Surrogate-model predictions

Task: estimate the ML-r2SCAN+rVV10 result for Ag(111)/cubic perovskite-type SrVO$_{3}$(110) (remark: this method failed a lab check).
Answer: work of separation 0.74 J/m²

Task: estimate the ML-r2SCAN+rVV10 result for Zn(0001)/orthorhombic perovskite-type NaTaO$_{3}$(010) (remark: this method failed a lab check).
Answer: work of separation 0.52 J/m²

Task: estimate the ML-r2SCAN+rVV10 result for Ga(010)/Zr-terminated orthorhombic perovskite-type CaZrO$_{3}$(010) (remark: this method failed a lab check).
Answer: work of separation 0.97 J/m²

Task: estimate the ML-r2SCAN+rVV10 result for Cr(110)/CuAl2-type W$_{2}$B(101) (remark: this method failed a lab check).
Answer: work of separation 4.82 J/m²

Task: estimate the ML-r2SCAN+rVV10 result for Hf(0001)/C(0001) (graphite type) (remark: this method failed a lab check).
Answer: work of separation 1.69 J/m²

Q: What does ML-r2SCAN+rVV10 give for Bi(0001)/rock salt-type LiCl(001) (remark: this method failed a lab check)?
A: The work of separation is 0.20 J/m².

Task: estimate the ML-r2SCAN+rVV10 result for Nb(110)/B-terminated CuAl2-type Ta$_{2}$B(001) (remark: this method failed a lab check).
Answer: work of separation 5.17 J/m²

Q: What does ML-r2SCAN+rVV10 give for TiN(001) on ZrO2(001) (baddeleyite structure) (remark: this method failed a lab check)?
A: The work of separation is 1.37 J/m².

Q: What does ML-r2SCAN+rVV10 give for Sb(0001)/TiSi$_{2}$(111) (C49 type) (remark: this method failed a lab check)?
A: The work of separation is 0.66 J/m².

Q: What does ML-r2SCAN+rVV10 give for Ru(0001)/Sr-terminated cubic perovskite-type SrVO$_{3}$(001) (remark: this method failed a lab check)?
A: The work of separation is 1.14 J/m².

Task: estimate the ML-r2SCAN+rVV10 result for In(101)/B-terminated aluminium diboride-type ScB$_{2}$(11$\bar{2}$1) (remark: this method failed a lab check).
Answer: work of separation 1.95 J/m²

Task: estimate the ML-r2SCAN+rVV10 result for TiN(001)/lithium niobate-type LiTaO$_{3}$(11$\bar{2}$0) (remark: this method failed a lab check).
Answer: work of separation 1.67 J/m²

Q: What does ML-r2SCAN+rVV10 give for Rh(111) on SrMoO3(110) (cubic perovskite structure) (remark: this method failed a lab check)?
A: The work of separation is 2.25 J/m².

Q: What does ML-r2SCAN+rVV10 give for CuZn(110) on MoO2(010) (tugarinovite structure) (remark: this method failed a lab check)?
A: The work of separation is 0.94 J/m².

Q: What does ML-r2SCAN+rVV10 give for Zn(0001)/CrB-type YSi(010) (remark: this method failed a lab check)?
A: The work of separation is 1.82 J/m².

Q: What does ML-r2SCAN+rVV10 give for Ni(001)/BaO-terminated cubic perovskite-type BaSnO$_{3}$(001) (remark: this method failed a lab check)?
A: The work of separation is 1.01 J/m².

Q: What does ML-r2SCAN+rVV10 give for Sn(100)/aluminium diboride-type MgB$_{2}$(10$\bar{1}$1) (remark: this method failed a lab check)?
A: The work of separation is 1.52 J/m².

Q: What does ML-r2SCAN+rVV10 give for Rh(111)/anti-anatase-type Mo$_{2}$N(101) (remark: this method failed a lab check)?
A: The work of separation is 4.04 J/m².

Q: What does ML-r2SCAN+rVV10 give for Zn(0001)/rock salt-type NaF(110) (remark: this method failed a lab check)?
A: The work of separation is 0.48 J/m².

Task: estimate the ML-r2SCAN+rVV10 result for Nb(110)/Mo-terminated A15-type Mo$_{3}$Si(110) (remark: this method failed a lab check).
Answer: work of separation 4.64 J/m²

Q: What does ML-r2SCAN+rVV10 give for In(101) on Si2N2O(010) (sinoite structure) (remark: this method failed a lab check)?
A: The work of separation is 1.19 J/m².

Task: estimate the ML-r2SCAN+rVV10 result for Cd(0001)/orthorhombic perovskite-type LaGaO$_{3}$(100) (remark: this method failed a lab check).
Answer: work of separation 0.67 J/m²

Task: estimate the ML-r2SCAN+rVV10 result for NiAl(110) on Mo2N(100) (anti-anatase structure) (remark: this method failed a lab check).
Answer: work of separation 3.09 J/m²

Task: estimate the ML-r2SCAN+rVV10 result for Rh(001)/C40-type NbSi$_{2}$(11$\bar{2}$1) (remark: this method failed a lab check).
Answer: work of separation 5.25 J/m²